# Output of a DFT surrogate for real and hypothetical materials

| crystal | space group | case | theory | migration barrier [eV] |
|---|---|---|---|---|
| Y2NiO4 | No. 64 | Ni vacancy diffusion, ion charge: 2, path: the easiest | ML-HSE06 on a learned potential's paths | 3.59 |
| MoPt3 | No. 194 | Pt vacancy diffusion, path: the easiest | ML-r2SCAN on a learned potential's paths | 1.58 |
| MnO2 | No. 136 | O vacancy diffusion, ion charge: -2, path: the easiest | ML-r2SCAN on a learned potential's paths | 1.56 |
| ordered In0.875Al0.125As | No. 216 | migration of the Al interstitial, ion charge: 3, path: the easiest | ML-HSE06 on a learned potential's paths | 1.28 |
| Co7Se8 | P3121 | Se migration by the vacancy mechanism, path: the easiest | ML-r2SCAN+rVV10 on a learned potential's paths | 1.55 |
| Ba2HfS4 | No. 139 | migration of the S interstitial, path: the easiest | ML-r2SCAN+rVV10 on a learned potential's paths | 0.49 |
| Sc5Si3 | No. 193 | Sc vacancy diffusion, path: the easiest | ML-r2SCAN on a learned potential's paths | 1.28 |
| Ca11Be5Si11As22 | No. 55 | migration of the Be interstitial, ion charge: 2, path: the easiest | ML-HSE06 on a learned potential's paths | 0.66 |
| K2Sb4O11 | No. 51 | O vacancy diffusion, ion charge: -2, path: the easiest | ML-r2SCAN on a learned potential's paths | 0.78 |
| Sr3Rh(CN)3 | No. 176 | Sr vacancy diffusion, ion charge: 2, path: the easiest | ML-r2SCAN on a learned potential's paths | 1.22 |
| BaZnGeSe4 | No. 40 | migration of the Ge interstitial, ion charge: 1, path: the easiest | ML-HSE06 on a learned potential's paths | 0.71 |
| GaNbO4 | C2/m | Ga migration by the vacancy mechanism, charge: 3, path: the easiest | ML-HSE06 on a learned potential's paths | 1.53 |
| TiRu3O8 | Immm | O migration by the vacancy mechanism, path: the easiest | ML-r2SCAN on a learned potential's paths | 1.44 |
| La2NI3 | No. 67 | I vacancy diffusion, ion charge: 1, path: the easiest | ML-HSE06 on a learned potential's paths | 0.74 |
| Sr2Sb2O5 | No. 62 | Sr vacancy diffusion, ion charge: 2, path: the easiest | ML-r2SCAN on a learned potential's paths | 1.24 |
| CaSiP2 | No. 122 | Ca vacancy diffusion, ion charge: 2, path: the easiest | ML-HSE06 on a learned potential's paths | 0.57 |
| Co13Ge3 | No. 221 | Co vacancy diffusion, path: the easiest | ML-r2SCAN on a learned potential's paths | 0.85 |
| Ra3La(CN2)2F5 | Cm | F migration by the vacancy mechanism, charge: -1, path: the easiest | ML-r2SCAN on a learned potential's paths | 0.64 |
| Cd4SeS3 | P4/mbm | Cd migration by the vacancy mechanism, charge: 2, path: the easiest | ML-HSE06 on a learned potential's paths | 0.73 |
| TbTeS | No. 62 | S vacancy diffusion, path: the easiest | ML-r2SCAN on a learned potential's paths | 1.21 |
| CuPtO3 | No. 12 | Cu vacancy diffusion, ion charge: 2, path: the easiest | ML-r2SCAN+U on a learned potential's paths | 1.24 |
| Na6Sr2ZrW3O16 | No. 2 | Sr vacancy diffusion, ion charge: 2, path: the easiest | ML-r2SCAN on a learned potential's paths | 2.16 |
| AlInFe2Co2Ni2 | R3m | Fe migration by the vacancy mechanism, path: the easiest | ML-r2SCAN on a learned potential's paths | 1.16 |
| Pd2InGaO4 | No. 82 | migration of the Pd interstitial, ion charge: 1, path: the easiest | ML-r2SCAN on a learned potential's paths | 0.42 |
| Sc2O3 | Ia-3 | O migration by the vacancy mechanism, charge: -2, path: the easiest | ML-r2SCAN on a learned potential's paths | 0.96 |
| AlCr3VSe8 | Cm | Al migration by the vacancy mechanism, charge: 2, path: the easiest | ML-HSE06 on a learned potential's paths | 1.10 |
| Fe3Mg | No. 221 | Fe vacancy diffusion, path: the easiest | ML-r2SCAN on a learned potential's paths | 0.68 |
| Sr2N | P-3m1 | Sr migration by the vacancy mechanism, path: the easiest | ML-r2SCAN+rVV10 on a learned potential's paths | 0.76 |
| Ti6Nb5Pt | Immm | Pt migration by the vacancy mechanism, path: the easiest | ML-r2SCAN on a learned potential's paths | 2.47 |
| KLuF4 | No. 62 | K vacancy diffusion, ion charge: 1, path: the easiest | ML-r2SCAN on a learned potential's paths | 0.72 |
| Zr6Si | Pbcm | Si migration by the interstitial mechanism, path: the easiest | ML-r2SCAN on a learned potential's paths | 1.21 |
| K4Ta3NbO12 | No. 38 | K vacancy diffusion, ion charge: -1, path: the easiest | ML-HSE06 on a learned potential's paths | 2.11 |